Within ML-r²SCAN, TiRhSb (F-43m, No. 216) is found to have a F_vib including zero-point energy at 1000 K of -359 meV per atom. lanthanum borogermanate stillwellite (P3₁, No. 144) was studied in ML-r²SCAN, where its F_vib including zero-point energy at 1000 K equals -167 meV per atom.